Estimates for ideal, clean interfaces

1. TiGe2(111) (Fddd)/Zr3GeO8(001) (I-42m) interface: ML-estimated r2SCAN+rVV10 (remark: this method failed a lab check: work of separation) work of separation 0.75 J/m²
2. ScAl3(111) (Pm-3m)/ScAl3N4(010) (Cm) [wurtzite (11-20)] interface: ML-estimated r2SCAN+rVV10 (remark: this method failed a lab check: work of separation) work of separation 1.8 J/m²
3. NiSi2(111) (Fm-3m)/BeSe(111)A (F-43m) interface: ML-estimated r2SCAN+rVV10 (remark: this method failed a lab check: work of separation) work of separation 1.05 J/m²
4. NbTe4(110) (P4/mcc)/ZnF2(110) (P4_2/mnm) interface: ML-estimated r2SCAN+rVV10 (remark: this method failed a lab check: work of separation) work of separation 0.29 J/m²
5. Al4C3(0001) (R-3m)/FeGa3(111) (P4_2/mnm) interface: ML-estimated r2SCAN+rVV10 work of separation 1.24 J/m²
6. NiSi(111) (Pnma)/Cs2ZrCl6(110) (Fm-3m) interface: ML-estimated r2SCAN+rVV10 (remark: this method failed a lab check: work of separation) work of separation 0.41 J/m²
7. P-6m2 TaN(10-10) on F-43m CdSe(100): ML-estimated r2SCAN+rVV10 (remark: this method failed a lab check: work of separation) work of separation 0.44 J/m²
8. ErAuSn(110) (F-43m)/Ca4P2O(001) (I4/mmm) interface: ML-estimated r2SCAN+rVV10 work of separation 1.34 J/m²
9. Cu2S(102) (P4_32_12)/TmN(100) (Fm-3m) interface: ML-estimated r2SCAN+rVV10 work of separation 1.26 J/m²
10. P63/mmc Er(0001) on P4/nmm Ba2OTe(001): ML-estimated r2SCAN+rVV10 (remark: this method failed a lab check: work of separation) work of separation 0.68 J/m²
11. Pmc21 AlGaN2(100) [wurtzite (11-20)] on Fm-3m Rb2Se(111): ML-estimated r2SCAN+rVV10 work of separation 0.33 J/m²
12. Cr2AlC(0001) (P6_3/mmc)/TiAl(101) (P4/mmm) interface: ML-estimated r2SCAN+rVV10 work of separation 5.33 J/m²
13. MoP(0001) (P-6m2)/TmIn3(100) (Pm-3m) interface: ML-estimated r2SCAN+rVV10 work of separation 3.44 J/m²
14. Tm(10-11) (P6_3/mmc)/MoTe2(0001) (P6_3/mmc) interface: ML-estimated r2SCAN+rVV10 (remark: this method failed a lab check: work of separation) work of separation 1.83 J/m²
15. NdS(100) (Fm-3m)/TiO(20-1) (C2/m) interface: ML-estimated r2SCAN+rVV10 work of separation 1.62 J/m²
16. Pd13Te3(100) (Fd-3m)/DyNiSb(100) (F-43m) interface: ML-estimated r2SCAN+rVV10 (remark: this method failed a lab check: work of separation) work of separation 2.85 J/m²
17. I4/mmm In(101) on Fd-3m Pd13Te3(111): ML-estimated r2SCAN+rVV10 work of separation 3.04 J/m²
18. YbPd(111) (Pm-3m)/ZrAl3(001) (I4/mmm) interface: ML-estimated r2SCAN+rVV10 work of separation 3.41 J/m²
19. Gd3GaO6(110) (Cmc2_1)/K3OI(110) (Pm-3m) interface: ML-estimated r2SCAN+rVV10 work of separation 1.13 J/m²
20. AlP(110) (F-43m)/CsPbBr3(010) (Pnma) interface: ML-estimated r2SCAN+rVV10 work of separation 0.74 J/m²
21. KMgF3(110) covered by Ba(110): ML-estimated r2SCAN+rVV10 (remark: this method failed a lab check: a work of adhesion's change between two substrates) work of separation 0.51 J/m²
22. NiTe2(0001) (P-3m1)/CoSn(10-10) (P6/mmm) interface: ML-estimated r2SCAN+rVV10 work of separation 1.48 J/m²
23. Si-terminated La2SiO5(010) covered by Ba(110): ML-estimated r2SCAN+rVV10 (remark: this method failed a lab check: a work of adhesion's change between two substrates) work of separation 0.88 J/m²
24. Pm-3m TbHg(111) on P-31c Ti3O(0001): ML-estimated r2SCAN+rVV10 work of separation 3.19 J/m²
25. MnPt(001) (P4/mmm)/YSi2(001) (I4_1/amd) interface: ML-estimated r2SCAN+rVV10 work of separation 4.24 J/m²
26. ScGe(010) (Cmcm)/ZrOS(110) (P2_13) interface: ML-estimated r2SCAN+rVV10 (remark: this method failed a lab check: work of separation) work of separation 1.48 J/m²
27. P63/mmc Mg(0001) on P-3m1 CaMg2Sb2(0001): ML-estimated r2SCAN+rVV10 (remark: this method failed a lab check: work of separation) work of separation 0.7 J/m²
28. Ni5Ge3(100) (C2)/YPtSb(100) (F-43m) interface: ML-estimated r2SCAN+rVV10 (remark: this method failed a lab check: work of separation) work of separation 2.6 J/m²
29. ZrTe(11-20) (P-6m2)/Ag(110) (Fm-3m) interface: ML-estimated r2SCAN+rVV10 work of separation 1.33 J/m²
30. Y4C5(110) (Pbam)/TiAl(101) (P4/mmm) interface: ML-estimated r2SCAN+rVV10 work of separation 2.53 J/m²
31. CoSn2(101) (I4/mcm)/AgCuS(100) (Cmcm) interface: ML-estimated r2SCAN+rVV10 (remark: this method failed a lab check: work of separation) work of separation 1 J/m²
32. P-6m2 MoP(10-11) on P6/mmm HfB2(11-20): ML-estimated r2SCAN+rVV10 work of separation 3.66 J/m²